Output of a DFT surrogate for possibly hypothetical materials (not calculations):

Crystal & Space group & System & Theory & Remark & Result \\
\hline
Sr$_2$AgH$_4$Pd$_2$F$_{14}$ & P-1 & - & ML-HSE & - & estimated VBM–CBM gap 2.30 eV \\
NaSrP$_3$O$_9$ & P-1 & V$_\text{Na}^{0}$ defect, sodium-rich environment & ML-r²SCAN & - & energy of formation 6.26 eV \\
scandium zinc silicide (Sc$_2$ZnSi$_2$) & Pma2 & - & ML-r²SCAN & - & α$_V$/3 at 300 K 11.3 ×10⁻⁶ K⁻¹ \\
intermetallic Li$_2$NiBeRh$_4$ & Pmm2 & - & ML-r²SCAN & - & estimated VBM–CBM gap 0.00 eV \\
rubidium gold carbide (RbAuC$_2$) & P4/mmm & (1 0 0) surface plane, from the bulk band edges & ML-HSE & - & E$_{vac}$ − E$_{VBM}$ 4.61 eV \\
MgSi(BO$_3$)$_2$ & R-3 & O$_\text{i}$ defect, under the most favorable growth conditions for the defect & ML-r²SCAN with HSE06 band edges & further charges may be stable & midgap formation energy 4.06 eV \\
intermetallic NbW$_7$ & Im-3m & - & ML-PBEsol with spin–orbit coupling & - & electron-phonon resistivity at 300 K 5.0 μΩ·cm \\
Nb$_3$B$_4$(101) grown on NbGe$_2$(0001) & - & - & ML-r²SCAN+rVV10 & this method failed a lab check & work of interfacial separation 4.07 J/m^2 \\
thallium scandium fluoride (TlScF$_6$) & R-3 & - & ML-r²SCAN & - & high-frequency dielectric constant ε$_∞$ (r2SCAN) 2.48 \\
crystalline ZrC gate electrode on amorphous Al$_2$O$_3$, interfacial oxygen 2 nm⁻² & - & - & ML-r²SCAN & a learned potential made the glass; this method failed a lab check & effective work function (EWF) 3.54 eV \\
RaSrTi2O6 & I4mm & (110) surface & ML-r²SCAN & - & E$_{vac}$ − E$_{VBM}$ 5.05 eV \\
non-crystalline Hf$_{0.49}$S$_{0.51}$ & - & - & ML-r²SCAN+rVV10 & a learned potential made the glass & Young's modulus of elasticity 116 GPa \\
intermetallic CoIr & P-6m2 & (10-11) surface plane & ML-r²SCAN & - & electron work function 4.89 eV \\
Na3HfSbSi3O12 & Cc & - & ML-HSE & - & electronic contribution to the dielectric constant 2.75 \\
CdGaSSe & R3m & Se$_\text{i}$ migration, path: the easiest & ML-r²SCAN+rVV10 on a learned potential's paths & - & migration energy 0.52 eV \\
gallium telluride (Ga$_2$Te$_3$) & C2/m & (1 0 0) surface plane & ML-r²SCAN+D4 & - & E$_{vac}$ − E$_{VBM}$ 5.12 eV \\
intermetallic CeAlTl & Cmcm & - & ML-r²SCAN & - & estimated VBM–CBM gap 0.00 eV \\
lanthanum zinc manganese sulfide (La$_2$ZnMnS$_5$) & P-1 & - & ML-r²SCAN & - & average electron effective mass 1.20 mₑ \\
Cs$_2$SnCl$_6$(110)/KZnF$_3$(110) & - & - & ML-r²SCAN+rVV10 with HSE06 band edges & - & valence band discontinuity ΔE$_v$ (positive if higher in Cs$_2$SnCl$_6$) 0.50 eV \\
SrCa2Ni2Bi2IrPd & P3 & - & ML-r²SCAN+rVV10 & - & bulk modulus K 67 GPa \\
intermetallic MgRuAl$_4$ & I4/mmm & (0 0 1) surface plane & ML-r²SCAN & - & surface energy per unit area 1.01 J/m^2 \\
CaY2ZrO6 & R3 & - & ML-HSE & - & estimated VBM–CBM gap 6.34 eV \\
non-crystalline Mg$_{0.43}$Al$_{0.32}$Ti$_{0.25}$O$_{1.41}$ & - & - & ML-r²SCAN with HSE06's shift & a learned potential made the glass; this method failed a lab check & estimated Tauc gap energy E$_T$ 4.55 eV \\
Cs$_2$Ga$_2$As$_4$S$_9$ & R3 & (11-20) surface plane & ML-r²SCAN & - & E$_{vac}$ − E$_{VBM}$ 5.00 eV \\
Y$_5$Ge$_3$(10-10) grown on monoclinic BiVO$_4$(010) & - & - & ML-r²SCAN+rVV10 & this method failed a lab check & work of interfacial separation 3.01 J/m^2 \\
crystalline TaIr on amorphous HfO2 & - & - & ML-r²SCAN & a learned potential made the glass & work of separation with slabs frozen at the interface geometry 3.76 J/m^2 \\
non-crystalline lanthanum tungsten oxynitride (W/(La+W) = 0.28, N/(N+O) = 0.21) & - & - & ML-r²SCAN & a learned potential made the glass & zero-frequency dielectric constant 22.5 \\
scandium magnesium antimonide (ScMgSb$_2$) & Pbcm & (1 1 0) surface plane & ML-r²SCAN+rVV10 & - & surface energy per unit area 0.74 J/m^2 \\
intermetallic Fe$_9$CuMn$_2$ & P4/mmm & - & ML-r²SCAN & - & E$_{form}$ 0.09 eV/atom \\
Y2AgTe & Cmcm & (010) surface & an ML model of the study of adsorption in HSE06 (starting from r²SCAN's structures) & - & adsorption energy E$_{ads}$ of H at the HSE06 level -0.36 eV \\
actinium aluminum molybdenum oxide (AcAlMoO$_6$) & P312 & - & ML-r²SCAN & - & G-modulus 55 GPa \\
single-layer antimonene in contact with Sn(101) & - & - & ML-r²SCAN+rVV10 with HSE06 band edges & this method failed a lab check & n-SBH 0.74 eV \\